At the ML-r2SCAN+rVV10 level, amorphous Si81P19 oxynitride with 55% N (remark: a learned potential made the glass) shows a volumetric mass density of 2.8 g/cm3. According to ML-r2SCAN with HSE06 band edges, sulfur at the fluorine position (S_F) in SrClF (strontium chlorofluoride) (space group P4/nmm, #129) (remark: further charges may be stable) has a (0/-1) defect level above the top of the valence band of 3.2 eV. According to ML-DFT (r2SCAN), the (0001) surface of DyAl2Si2 (space group P-3m1) has a work function Φ of 4.3 eV. At the ML-r2SCAN+rVV10 with HSE06 band edges level, 1L-GaSe/Ir (100) (remark: this method failed a lab check) shows an electron barrier height of 1.1 eV. At the ML-r2SCAN+rVV10 level, a neutral missing silver atom (v_Ag) in HfAgRbSe3 (space group Cmcm, #63) (Ag-rich conditions) shows an E_f of 0.4 eV. At the ML-hybrid DFT (HSE06) level, Th3GeGa4 (space group Amm2, #38) shows a predicted energy gap of 0.0 eV. According to ML-r2SCAN+rVV10 with HSE06 band edges, P21/m Bi2In4S9(001) on Ibam SiS2(010) has a valence band offset (film relative to the substrate) of 0.9 eV. According to ML-DFT (r2SCAN), SrNb2O6 (strontium metaniobate) (space group R3m, #160) has a static εr of 59. According to ML-DFT (r2SCAN), Zr7Sc2Al3N2 (space group I-42m) has a predicted energy gap of 0.0 eV. At the ML-r2SCAN+rVV10 with HSE06 band edges level, a film of cubic RbCl (100) on monoclinic ZnV2O6 (001) shows a valence band offset (film relative to the substrate) of -0.3 eV. According to ML-r2SCAN and PBEsol+U, Al2GeSe4 (space group Pnma, #62) has an electronic contribution to the dielectric constant of 9. At the ML-DFT (r2SCAN) level, Ti5Nb5Ge6 (space group Amm2) shows a predicted energy gap of 0.0 eV. According to ML-hybrid DFT (HSE06), V5Te16Se24Cl15 (space group P3m1, #156) has a predicted energy gap of 1.3 eV. According to ML-DFT (r2SCAN), La3Al2Ga4N9 (space group P3) has a κL (avg., isotopically pure, 300 K, r2SCAN-BTE) of 5 W m⁻¹ K⁻¹. At the ML-DFT (r2SCAN) level, PdIn2Al3 (space group P4/mmm, #123) shows an average linear thermal expansivity at T = 300 K of 18 ×10⁻⁶ K⁻¹. According to ML-r2SCAN with hybrid band edges, amorphous Si0.7Ge0.3O2 on Ge (remark: a learned potential made the glass; this method failed a lab check) has an electron injection barrier of 3.3 eV.